Estimates for ideal, clean interfaces

crystal & method & remark & work of separation [J/m²] \\
\hline
TiPtSn(110) on top of PbCl2(100) & surrogate r²SCAN+rVV10 & - & 1.12 \\
Rh(100) on top of TmN(100) & surrogate r²SCAN+rVV10 & this method failed a lab check: work of separation & 2.77 \\
CuZn(110)/Ti-terminated 312 MAX-structured Ti3SiC2(0001) interface & surrogate r²SCAN+rVV10 & this method has passed no lab check, and failed one on pairs that react & 3.87 \\
ZnPdF6(0001) on top of SrCO3(100) & surrogate r²SCAN+rVV10 & - & 0.85 \\
SrCaGe(100) on top of Cs2P3(001) & surrogate r²SCAN+rVV10 & - & 0.5 \\
Yb(110) on top of LaRu2(111) & surrogate r²SCAN+rVV10 & - & 1.97 \\
Ni2Ge(101) on top of Mg2Ge(111) & surrogate r²SCAN+rVV10 & this method failed a lab check: work of separation & 1.77 \\
Pm-3m SrHg(110) on P-4m2 CdZnTe2(100) [zincblende (110)] & surrogate r²SCAN+rVV10 & this method failed a lab check: work of separation & 1.11 \\
Pnnm PtGe2(101) on Pnma NiSi(111) & surrogate r²SCAN+rVV10 & - & 2.59 \\
NdS(100) on top of AlP(110) & surrogate r²SCAN+rVV10 & this method failed a lab check: work of separation & 0.89 \\
AlB2-type YSi2(10-10) on top of NbIr3(100) & surrogate r²SCAN+rVV10 & - & 6.34 \\
P63/mmc Ti2GaC(0001) on P63/mmc Tb(10-10) & surrogate r²SCAN+rVV10 & - & 2.88 \\
Ag3Sn(001) on top of MoB(001) & surrogate r²SCAN+rVV10 & - & 2.17 \\
Ho(0001) on top of HfRu(100) & surrogate r²SCAN+rVV10 & - & 4.21 \\
P31c Si3N4(10-10) on F-43m BP(110) & surrogate r²SCAN+rVV10 & - & 3.44 \\
PtSb(10-10) on top of CdCl2(0001) & surrogate r²SCAN+rVV10 & this method failed a lab check: work of separation & 0.2 \\
LaSn3(110) on top of Bi(01-12) & surrogate r²SCAN+rVV10 & - & 1.04 \\
NiAs(10-10) on top of BaSnO3(110) & surrogate r²SCAN+rVV10 & this method failed a lab check: work of separation & 1.07 \\
Cmcm VB(001) on I222 Ag2BaSnSe4(010) & surrogate r²SCAN+rVV10 & this method failed a lab check: work of separation & 1.87 \\
Ta3N5(001) on top of BaBr2(100) & surrogate r²SCAN+rVV10 & - & 0.5 \\
P4/mmm CoPt(101) on Imma BaAg2(011) & surrogate r²SCAN+rVV10 & - & 2.12 \\
AcOBr(001) on top of KMgF3(100) & surrogate r²SCAN+rVV10 & - & 0.25 \\
V(111) on top of δ-NbN(100) & surrogate r²SCAN+rVV10 & - & 4.26 \\
BaPd(010) on top of ZrMo2(110) & surrogate r²SCAN+rVV10 & - & 1.88 \\